ML estimates

[ML-r2SCAN] Ta on InGaAs2(001): interfacial energy = 0.17 J m⁻²
[ML-r2SCAN] MgSnO3 (magnesium metastannate) (No. 148), (01-12) facet, from the bulk band edges: ionization potential (IP) = 6.91 eV
[ML-HSE06] AgAlGeS4(100) surface (No. 82), from the bulk band edges: ionization potential (IP) = 7.59 eV
[ML-r²SCAN+rVV10] CsZnBi (No. 129): bulk modulus B0 = 18.4 GPa
[ML-r2SCAN] Ti3Ni4Zn(0001) surface (No. 166): surface energy γ = 1.91 J m⁻²
[ML-r²SCAN+rVV10] Sc24.8B10.8In4.4O60 glass (remark: a learned potential made the glass): energy of formation = -3.25 eV atom⁻¹
[ML-r2SCAN] HfTi2Si6(130) surface (No. 21): workfunction = 4.05 eV
[ML-r²SCAN+rVV10] CsCu2NbO4 (No. 12): E_form = -1.85 eV atom⁻¹
[ML-r²SCAN+rVV10] bilayer TiOTe (remark: this method failed a lab check): interlayer separation energy = 0.328 J m⁻²
[ML-r2SCAN] Sr2Li5Al (No. 63): estimated band gap Eg = 0.00 eV
[ML-r²SCAN+rVV10 with HSE06 band edges] GeSb4S7 (P21/m), As on Ge's site, in the growth that favours it most (remark: further charges may be stable): formation energy ΔEf with the Fermi level at the center of the bandgap = 0.23 eV
[ML-r²SCAN+rVV10] Ge7H4CdO5P (Pna21): mh* = 1.85 m0
[ML-HSE06] NaInH4(010) surface (No. 63), from the bulk band edges: ionization potential (IP) = 7.01 eV
[ML-r2SCAN] ZnTe(001) contacted by NbIr: interfacial energy = 1.20 J m⁻²
[ML-r²SCAN with HSE06 band edges] Si(111) contacted by YH2, with Sc segregated at the interface (remark: this method failed a lab check): electron injection barrier = 0.21 eV
[ML-r2SCAN] YPt2Ge (Pnma): estimated band gap Eg = 0.00 eV